1. Mn3FeSe6 in R3, (10-11) surface: ML-r2SCAN surface energy 0.39 J m⁻²
2. AlLaSb in I-4m2: ML-r2SCAN+rVV10 rigidity modulus 32.0 GPa
3. a-B₀.₅₁La₀.₄₉OxNy (N/(N+O) = 0.45): ML-r2SCAN+rVV10 (remark: a learned potential made the glass) ΔE_f -2.38 eV/atom
4. AuSb on top of a-HfO₂: ML-r2SCAN (remark: a learned potential made the glass) unrelaxed work of separation 0.32 J m⁻²
5. Nb3Te4O2 in P3m1: ML-HSE06 estimated energy band gap 0.00 eV
6. a-Ga₂₁H₃₃Y₄₆ (2.412 g/cc): ML-r2SCAN+rVV10 (remark: a learned potential made the glass) ΔE_f -0.53 eV/atom
7. KInAs2O7 in P-1, (001) surface: ML-r2SCAN surface energy 0.53 J m⁻²
8. C₁₄H₂₁NO₃ in #4: ML-r2SCAN static relative permittivity 3.62
9. S₄SrY₂ in #2: ML-r2SCAN+rVV10 (remark: without LO-TO splitting) maximum zone-center phonon frequency (no LO-TO splitting) 321 cm⁻¹
10. Ni6SrGe5 in P6/mmm: ML-r2SCAN rigidity modulus 58 GPa
11. a-La₀.₄Bi₀.₃₂Te₀.₂₈O₁.₆₄: ML-r2SCAN+rVV10 (remark: a learned potential made the glass) Young's modulus E 47.6 GPa
12. CsO₃Sn(-1 1 2) surface in #2: ML-r2SCAN surface energy 0.38 J m⁻²
13. Ga₄InS₃(11-23) surface in #160: ML-r2SCAN surface energy 0.35 J m⁻²
14. Pt₃Sn/GaAs(110) metal-semiconductor junction: ML-r2SCAN with HSE06 band edges (remark: this method failed a lab check) n-type Schottky barrier height 0.66 eV
15. SnSr₂ in #62, phosphorus dopant on a tin site: ML-r2SCAN with HSE06 band edges (remark: further charges may be stable) donor level (+1/0) above E_v 0.55 eV
16. TaN(100)/ML HfSe₂ contact: ML-r2SCAN+rVV10 with HSE06 band edges (remark: this method failed a lab check) n-type Schottky barrier height 0.16 eV
17. F₆FeGd in #225: ML-HSE06 estimated energy band gap 5.66 eV
18. Rh2GeO5 in Pnnm: ML-r2SCAN+rVV10 E_form -1.23 eV/atom
19. Cr₃Y on top of a-ZrO₂, with 7 interfacial O atoms per nm²: ML-r2SCAN (remark: a learned potential made the glass) unrelaxed work of separation 3.47 J m⁻²
20. BaCuS₃Tm in #11: ML-r2SCAN r2SCAN electronic dielectric constant 5.87
21. KBaNiF8 in P21: ML-r2SCAN high-frequency dielectric constant 2.90
22. Cr₄FeRh₄S₁₂ in #74: ML-r2SCAN E_form -0.80 eV/atom
23. Ni₂OY₆ in #14: ML-r2SCAN Drude plasma energy ħΩ_p 1.56 eV
24. NpO₆SbSr in #149, at 300 kelvin: ML-r2SCAN isotopically pure lattice thermal conductivity 4.8 W/m-K